{"formula": "C4H10I3NZr", "sg": "P-1", "xc": "ML-r2SCAN+rVV10", "effective mass of electrons [mₑ]": 9}